Estimates, from a fitted model

# ML-estimated shear modulus [GPa]; ML-estimated enthalpy of formation from the elements [eV atom⁻¹]
Ge2CS 27.7 0.01
ZrHg2 42.8 -0.29
Ca0.6Ba0.4H2Se2 10.0 -0.96
ZrN0.748Ga0.187 111 -1.63
Mg1.6Cd0.4Si0.79Sn0.2Sb0.01 41.5 -0.20
Nb2ZrCaO8 61 -3.27
Cu6Si5 58 -0.05
MgVSi 64 -0.30
Hf2SN 115 -1.81
SnZn3Ca4Sb6 23.9 -0.66
Eu2B5F21 17.5 -3.41
Mn2Hf7C7S2 116 -1.07
Nd3Ge4Ir4 55 -0.87
MoIr5C6 125 0.11
monoclinic Mo4HfK4O16 (C2/c) 16.3 -2.35
MoFeLu 49.4 -0.10